Surrogate-model predictions

Compound & Space group & Case & Theory & Remark & Result \\
\hline
alpha-alumina & - & carbon substituting for aluminum paired with a carbon interstitial defect & estimated HSE06 & - & binding energy (positive if they attract) (C_Al(0) + C_i(0) → C_Al–C_i(0)) 4.63 eV \\
4H-silicon carbide & - & beryllium substituting for carbon paired with selenium substituting for carbon & ML-HSE06 & shallow levels aren't counted & transition level above valence band (+1/0) 0.79 eV \\
ZnS & F-43m & Re migration by the vacancy mechanism, zinc-blende, on Zn's site, paired with a vacancy of Zn, charge -1 & estimated r²SCAN & - & migration barrier 1.88 eV \\
disilicon dinitride oxide & Cmc2₁ & boron substituting for silicon paired with magnesium substituting for silicon & estimated HSE06 & shallow levels aren't counted & transition level above valence band (+1/0) 0.45 eV \\
monoclinic hafnium oxide & - & chromium interstitial defect paired with a hydrogen interstitial defect & estimated HSE06 & - & binding energy (positive if they attract) (Cr_i(+4) + H_i(+1) → Cr_i–H_i(+5)) -0.68 eV \\
w-aluminum nitride & - & gallium substituting for aluminum paired with rhenium substituting for aluminum & ML-estimated HSE06 & - & binding energy (positive if they attract) (Ga_Al(0) + Re_Al(0) → Ga_Al–Re_Al(0)) 0.02 eV \\
β-Si3N4 & P63/m & C on N's site next to Te on N's site & ML-predicted HSE06 & shallow levels aren't counted & transition level above valence band (0/-2) 5.12 eV \\
monoclinic zirconia & - & barium substituting for zirconium paired with a chromium interstitial defect & surrogate HSE06 & shallow levels aren't counted & transition level above valence band (+1/0) 2.41 eV \\
rutile tin dioxide & - & strontium substituting for tin paired with zinc substituting for tin & ML-predicted HSE06 & - & binding energy (positive if they attract) (between neutral defects) 1.68 eV \\
diamond-cubic germanium & Fd-3m & Feᵢ diffusion, charge state +2 & ML-estimated HSE06 & - & migration barrier 0.51 eV \\
hafnon (hafnium silicate) & - & phosphorus substituting for oxygen paired with an iron interstitial defect & ML-estimated HSE06 & - & binding energy (positive if they attract) (Fermi level at the conduction band's bottom) 0.05 eV \\
bixbyite indium oxide & - & phosphorus substituting for oxygen paired with tantalum substituting for indium & surrogate HSE06 & shallow levels aren't counted & transition level above valence band (+3/+1) 1.31 eV \\
HfZrO4 & Pc & La on Zr's site next to interstitial F, an ordered alloy & surrogate HSE06 & - & binding energy (positive if they attract) (La_Zr(0) + F_i(0) → La_Zr–F_i(0)) 1.51 eV \\
wurtzite gallium nitride & - & tin substituting for gallium paired with a vanadium interstitial defect & ML-estimated HSE06 & - & binding energy (positive if they attract) (Sn_Ga(+1) + vanadium_i(+1) → Sn_Ga–vanadium_i(+2)) -0.37 eV \\
quartz (silica) & P3₂21 & arsenic substituting for oxygen paired with a missing oxygen atom & ML-estimated HSE06 & - & binding energy (positive if they attract) (between neutral defects) 1.46 eV \\
zinc-blende GaAs & F-43m & Mg on Ga's site next to interstitial Ga & ML-predicted HSE06 & shallow levels aren't counted & transition level above valence band (+2/0) 0.89 eV \\